Surrogate-model predictions

With ML-estimated DFT-HSE06, we obtain for B on Cu's site next to Ca on Cu's site in cuprite Cu2O a binding energy (positive if they attract) (B_Cu(0) + Ca_Cu(+1) + e⁻ → B_Cu–Ca_Cu(0)) of 0.59 eV.
With ML-DFT-HSE06, we obtain for Na_{Ga}–In_{Ga} in ZB gallium arsenide a binding energy (positive if they attract) (In_Ga(0) + Na_Ga(0) → In_Ga–Na_Ga(0)) of 0.06 eV.